Estimates, from a fitted model

For each compound: ML-estimated C12 [GPa]; ML-estimated thermal conductivity [W m⁻¹ K⁻¹]; ML-estimated Debye temperature [K]; ML-estimated volume per atom [Å³]
B2Ru3 (P4/mbm) is 228 23 507 10.61
Cr1.98Mo0.02O3 is 148 13 716 9.62
gadolinium disilicide (GdSi2) is 58 24 336 18.61
SrMn3S4 is 37.7 2.2 298 21.1
GeIr3 is 221 6.0 276 14.14
YbAlAsP is 36.0 4.0 275 21.5
Ce0.92La0.08Pt5 is 142 22 265 18.18
PrNi2As2C is 99 9 326 15.30
Si2Ir is 163 44 307 15.04
Sr0.15Pb0.85O1.968 is 100 2.8 276 13.99
cubic Na0.4Yb0.6 (Im-3m) is 12.2 9 129 39.7
cubic HgPdF3 (Pm-3m) is 64 8 193 14.58
Fe0.77Co0.23 is 142 80 461 11.75
HfAg is 105 43 259 19.26
tin ditelluride (SnTe2) is 25.4 1.7 153 31.5